# ML estimates (not first-principles results)

[ML-DFT (r2SCAN)] Ac2 Ba1 O4 (#62), (001) face: surface energy = 0.67 J/m²
[ML-r²SCAN and HSE06] O7 Pd1 S2 (#14): static permittivity = 5.63
[ML-hybrid DFT (HSE06)] Ag1 Cd1 P1 S4 (#33), sulfur antisite on the cadmium site (SCd) (remark: further charges may be stable): transition level above valence band (0/-1) = 1.49 eV
[ML-DFT (r2SCAN)] K1 Nb1 O5 Sr2 (#71): bulk modulus = 88 GPa
[ML-hybrid DFT (HSE06)] Ca1 Cd1 S4 Sr1 Zn1 (#2): electronic permittivity = 4.93
[ML-DFT (r2SCAN)] Mg2Al2O5 (Cm): shear modulus = 98 GPa
[ML-r²SCAN, quasi-harmonic to first order] B2 Ti1 (#191): mean linear thermal expansion at 300 K by r2SCAN = 5.1 10⁻⁶/K
[ML-DFT (r2SCAN)] Fe6 Ge4 Hf1 (#166), neutral vacancy on the germanium sublattice (VGe), germanium-rich environment: defect formation energy = 1.57 eV
[ML-r²SCAN+rVV10 with HSE06 band edges] Fm-3m NaF(100) on R-3c InF3(10-14): valence offset (film less substrate) = 1.29 eV
[ML-r²SCAN+rVV10 with HSE06 band edges] Pm-3m AuZn(100) on R3m InSe(0001) (remark: this method failed a lab check): electron barrier = -0.15 eV
[ML-r²SCAN with HSE06 band edges] gillespite (BaFeSi4O10), interstitial nickel atom (Ni_i), at the chemical potential limit most favorable to the defect (remark: further charges may be stable): formation energy with Fermi level in mid gap = 2.69 eV
[ML-r²SCAN+rVV10] I4/mmm Cs2HgO2(001) on C2/c Nb2O5(100) (remark: this method failed a lab check): work of separation = 0.31 J/m²
[an ML model of the study of adsorption in HSE06 (starting from r²SCAN's structures)] C5 Hf2 La1 Nb2 (#62), (101) face: adsorption energy of H by HSE06 = -1.15 eV
[ML-r²SCAN+U] Ge1 Hf2 Ni3 O24 P6 (#1): energy of formation = -2.50 eV per atom
[ML-DFT (r2SCAN)] SeO3 (R-3c), (11-20) surface, from the bulk band edges: ionization potential = 9.89 eV
[ML-r²SCAN+rVV10 with HSE06 band edges] P63/mmc BN(0001) on R-3m Bi2Te2Se(0001): valence offset (film less substrate) = -1.39 eV
[ML-DFT (r2SCAN)] Nb1 Pd1 Si1 (#62), (031) face: adsorption energy of NH3 by r2SCAN = -1.24 eV
[ML-r²SCAN+rVV10 with HSE06 band edges] BN(0001) [P63/mmc]/Na2HgO2(001) [I4/mmm] heterojunction: valence offset (film less substrate) = -2.12 eV
[ML-DFT (r2SCAN)] film of Pd2Ge on O-terminated diamond(111): interface energy = -1.63 J/m²
[ML-DFT (r2SCAN)] C4 Hf1 Nb4 (#65): estimated band gap = 0.00 eV
[ML-r²SCAN with HSE06's shift] glassy Sb-Se-Ge (26 at.% Se and 15 at.% Ge, balance Sb) (remark: a learned potential made the glass; this method failed a lab check): estimated Tauc gap = 0.27 eV
[ML-DFT (r2SCAN)] Mg5 O6 Sr1 (#12), (010) face: surface energy = 0.86 J/m²
[ML-DFT (r2SCAN)] SiO2 covered by Ta3Ca (remark: a learned potential made the glass; this method failed a lab check): effective work function = 3.02 eV
[ML-r²SCAN+rVV10] glassy Al-Hf-Y-O (cation ratio Al:Hf:Y = 62:33:5) (remark: a learned potential made the glass): Young's modulus = 152 GPa
[ML-DFT (r2SCAN)] As2 Ca3 Ga1 Li1 S2 (#10), at 300 kelvin: isotopically pure lattice thermal conductivity = 3.7 W/(m K)
[an ML model of a dielectric-dependent hybrid+SOC] β-Al0.5In0.25Ga1.25O3/β-Al1.25Ga0.75O3 on β-Al1.25Ga0.75O3(010) (remark: this method failed a lab check): electron barrier from the first layer into the second = 1.22 eV
[ML-hybrid DFT (HSE06)] Li2 P3 (#12), (31-2) face, from the bulk band edges: ionization potential = 4.65 eV
[an ML model of the study of a defect (r²SCAN, against HSE06's band edges)] Ca1 Hf1 O3 (#161), interstitial hydrogen atom (H_i) (remark: further charges may be stable): defect's formation energy in mid-gap, under the growth that favours it = 1.16 eV
[ML-r²SCAN+rVV10 with HSE06 band edges] ScAl3(100) [Pm-3m]/La4Ti3O12(10-14) [R-3] stack (remark: this method failed a lab check): electron barrier = 0.59 eV
[ML-r²SCANh] Ba1 O6 Sr1 Ti2 (#17) (remark: without LO-TO splitting): top optical phonon = 832 cm⁻¹
[ML-r²SCAN+rVV10] As1 Br3 Ga1 S1 (#14): mean electron mass = 2.8 electron masses
[ML-DFT (r2SCAN)] Sr2AuGe2 (C2/m): plasma frequency = 2.65 eV